{"compound": "strontium cadmium arsenide (Sr2Cd2As3)", "space_group": "#12", "method": "ML-r2SCAN+rVV10", "hole effective mass [m₀]": 0.4}
{"compound": "tantalum indium bismuth oxide (Ta2InBi3O11)", "space_group": "#56", "method": "ML-r2SCAN+rVV10", "hole effective mass [m₀]": 3.2}
{"compound": "MgSc3GeN5", "space_group": "R3m", "method": "ML-DFT (r2SCAN)", "hole effective mass [m₀]": 1.0}
{"compound": "rubidium sodium lutetium chloride (Rb2NaLuCl6)", "space_group": "#225", "method": "ML-r2SCAN+rVV10", "hole effective mass [m₀]": 2.1}
{"compound": "mercury magnesium zinc sulfide (Hg2MgZnS4)", "space_group": "#82", "system": "carriers: both", "method": "ML-HSE06 with spin-orbit coupling where it matters, averaged at 300 K, over all directions", "⟨mh*⟩ (HSE06) [m₀]": 1.0}
{"compound": "CaMn2(PO4)2", "space_group": "#15", "method": "ML-r2SCAN+U", "hole effective mass [m₀]": 12}
{"compound": "yttrium zirconium oxide (Y2Zr8O19)", "space_group": "#115", "method": "ML-DFT (r2SCAN)", "hole effective mass [m₀]": 3.1}
{"compound": "potassium thallium magnesium telluride (KTlMg2Te4)", "space_group": "#97", "method": "ML-r2SCAN+rVV10", "hole effective mass [m₀]": 0.7}